| compound | symmetry | functional | ⟨ε2^inter⟩ (800–2500 nm) |
|---|---|---|---|
| SrPtAl | Pnma | ML-DFT (r2SCAN) | 32.1 |
| PtMg3 | Pmm2, orthorhombic | ML-DFT (r2SCAN) | 32.9 |
| La2MnN | Cmcm | ML-DFT (r2SCAN) | 25.7 |
| AuCsSi | P-31m, trigonal | ML-DFT (r2SCAN) | 8.9 |